ML-r²SCAN+rVV10 gives the interface between Hf(0001) and MnP-structured PdSi(111) (remark: this method failed a lab check) an ideal work of separation (W_sep) of 3.96 J m-2.

ML-r²SCAN+rVV10 predicts that the interface between CoAl(110) and CrB-structured TaB(111) (remark: this method failed a lab check) has an ideal work of separation (W_sep) of 4.26 J m-2.

ML-r²SCAN+rVV10 predicts that the interface between Cr(110) and ilmenite-structured ZnTiO3(10−14) (remark: this method failed a lab check) has an ideal work of separation (W_sep) of 2.16 J m-2.

ML-r²SCAN+rVV10 predicts that the interface between Zn(0001) and Al-terminated 211 MAX-structured Ti2AlN(0001) (remark: this method failed a lab check) has an ideal work of separation (W_sep) of 1.67 J m-2.

ML-r²SCAN+rVV10 predicts that Al3Sc(111) on Y2Si2O7(110) (thortveitite structure) (remark: this method failed a lab check) has an ideal work of separation (W_sep) of 0.95 J m-2.

ML-r²SCAN+rVV10 predicts that the interface between CuZn(110) and orthorhombic perovskite-structured NaTaO3(120) (remark: this method failed a lab check) has an ideal work of separation (W_sep) of 0.60 J m-2.

ML-r²SCAN+rVV10 predicts that the interface between Cu3Au(111) and olivine-structured BeAl2O4(101) (remark: this method failed a lab check) has an ideal work of separation (W_sep) of 1.07 J m-2.

ML-r²SCAN+rVV10 gives the interface between Ca(111) and N-terminated TaN(0001) (tungsten carbide type) (remark: this method failed a lab check) an ideal work of separation (W_sep) of 3.87 J m-2.

ML-r²SCAN+rVV10 gives the interface between Cr(110) and thortveitite-structured Sc2Si2O7(111) (remark: this method failed a lab check) an ideal work of separation (W_sep) of 1.67 J m-2.

ML-r²SCAN+rVV10 predicts that the interface between Al(111) and rock salt-structured SrO(001) (remark: this method failed a lab check) has an ideal work of separation (W_sep) of 0.90 J m-2.

ML-r²SCAN+rVV10 predicts that the interface between Cd(0001) and rock salt-structured BaO(110) (remark: this method failed a lab check) has an ideal work of separation (W_sep) of 0.98 J m-2.

ML-r²SCAN+rVV10 gives NiAl(110) on YAlO3(100) (orthorhombic perovskite structure) (remark: this method failed a lab check) an ideal work of separation (W_sep) of 1.40 J m-2.

ML-r²SCAN+rVV10 predicts that the interface between W(110) and MnP-structured PdSi(011) (remark: this method failed a lab check) has an ideal work of separation (W_sep) of 3.88 J m-2.

ML-r²SCAN+rVV10 gives the interface between K(110) and fluorite-structured NiSi2(111) (remark: this method failed a lab check) an ideal work of separation (W_sep) of 1.21 J m-2.

ML-r²SCAN+rVV10 gives Os(0001) on RuO2(110) (rutile structure) (remark: this method failed a lab check) an ideal work of separation (W_sep) of 2.51 J m-2.

ML-r²SCAN+rVV10 gives the interface between Ga(010) and Al2O3(100) (β-gallia type) (remark: this method failed a lab check) an ideal work of separation (W_sep) of 0.29 J m-2.

ML-r²SCAN+rVV10 gives the interface between Pd(111) and W-terminated CuAl2-structured W2B(001) (remark: this method failed a lab check) an ideal work of separation (W_sep) of 5.45 J m-2.

ML-r²SCAN+rVV10 predicts that the interface between Cu(001) and litharge-structured PbO(001) (remark: this method failed a lab check) has an ideal work of separation (W_sep) of 0.74 J m-2.

ML-r²SCAN+rVV10 predicts that Au(001) on ZnAl2O4(001) (spinel structure) (remark: this method failed a lab check) has an ideal work of separation (W_sep) of 0.80 J m-2.

ML-r²SCAN+rVV10 predicts that the interface between Sb(0001) and M′-fergusonite-structured YTaO4(010) (remark: this method failed a lab check) has an ideal work of separation (W_sep) of 0.30 J m-2.

ML-r²SCAN+rVV10 predicts that the interface between Ta(110) and scheelite-structured LiYF4(112) (remark: this method failed a lab check) has an ideal work of separation (W_sep) of 0.77 J m-2.

ML-r²SCAN+rVV10 gives the interface between Ba(110) and C-terminated ζ-Fe2N-structured W2C(110) (remark: this method failed a lab check) an ideal work of separation (W_sep) of 2.15 J m-2.

ML-r²SCAN+rVV10 gives the interface between Ga(010) and rock salt-structured CaO(001) (remark: this method failed a lab check) an ideal work of separation (W_sep) of 0.66 J m-2.

ML-r²SCAN+rVV10 gives the interface between TiN(001) and Si3N4(0001) (β-silicon nitride type) (remark: this method failed a lab check) an ideal work of separation (W_sep) of 1.84 J m-2.